Formula	Space group	Functional	Mean electron effective mass [m_e]
Ag4RhSbO6	No. 15	ML-r2SCAN	0.50